- Zn4YGa2 [Immm, #71]: ML-r2SCAN meta-GGA 44 component of the elastic stiffness tensor in Voigt notation 51 GPa
- ordered BaMg2.5Zn2.5 [Pmmm, #47]: ML-r2SCAN meta-GGA 44 component of the elastic stiffness tensor in Voigt notation 24 GPa
- Cu8Ti3LaCa [P-3m1, #164]: ML-r2SCAN meta-GGA 44 component of the elastic stiffness tensor in Voigt notation 23 GPa
- CrNbTi5Sr5 [P2_1/m, #11]: ML-r2SCAN meta-GGA 44 component of the elastic stiffness tensor in Voigt notation 17 GPa
- Nb4Fe3Pt [Pmmm]: ML-r2SCAN meta-GGA 44 component of the elastic stiffness tensor in Voigt notation 71 GPa
- ZnPdLaGe2 [I-4m2, #119]: ML-r2SCAN meta-GGA 44 component of the elastic stiffness tensor in Voigt notation 60 GPa
- CuPtCa2 [P2_1/m, #11]: ML-r2SCAN meta-GGA 44 component of the elastic stiffness tensor in Voigt notation 31 GPa
- Ca2FeGa2Si3O12(OH) [P21/m]: ML-r2SCAN+U 44 component of the elastic stiffness tensor in Voigt notation 60 GPa
- V2RbSbO8 [Pnma, #62]: ML-r2SCAN meta-GGA 44 component of the elastic stiffness tensor in Voigt notation 23 GPa
- La2HfAs9Pd12 [Pmmn, #59]: ML-r2SCAN meta-GGA 44 component of the elastic stiffness tensor in Voigt notation 36 GPa
- Ti8AlSi8S [R-3m]: ML-r2SCAN meta-GGA 44 component of the elastic stiffness tensor in Voigt notation 100 GPa
- Sr2Rh3Al [R-3m]: ML-r2SCAN meta-GGA 44 component of the elastic stiffness tensor in Voigt notation 32 GPa